{"formula": "C22H19NOSe(0001) surface", "sg": "No. 1", "xc": "ML-r2SCAN meta-GGA", "ionisation energy [eV]": 4.8}
{"formula": "amorphous silicon-antimony-selenium (26 at.% Si, 14 at.% Sb and 60 at.% Se)", "xc": "ML-r²SCAN+D3", "remark": "a learned potential made the glass", "energy of formation (E_form) [eV per atom]": -0.3}
{"formula": "Fr3CsZn2Ge2Te8", "sg": "No. 9", "xc": "ML-r²SCAN+rVV10", "me* [mₑ]": 0.8}
{"formula": "SrCd3(CF3)4", "sg": "No. 5", "case": "native strontium interstitial, optimal growth conditions for forming the defect", "xc": "ML-r²SCAN with HSE06 band edges", "remark": "further charges may be stable", "ΔHf (EF = E_VBM + Eg/2) [eV]": 3.4}
{"formula": "Mg(AsF6)F", "sg": "P-1", "case": "(001) surface, from the bulk band edges", "xc": "ML-HSE06 hybrid DFT", "ionisation energy [eV]": 11.9}
{"formula": "Cr8SiGe7Pt8O48", "sg": "No. 2", "xc": "ML-r²SCAN+U", "incompressibility [GPa]": 247}
{"formula": "CaSnO3 (001) with a TiN (001) overlayer", "xc": "ML-r²SCAN+rVV10 with HSE06 band edges", "Schottky barrier Φn [eV]": 0.2}
{"formula": "LaSc0.25Al0.75O3–SrZrO3 heterointerface, pseudomorphic on YLuO3(001)", "xc": "an ML model of a dielectric-dependent hybrid + SOC", "remark": "this method failed a lab check", "electron barrier from LaAl0.75Sc0.25O3 into SrZrO3 [eV]": -0.5}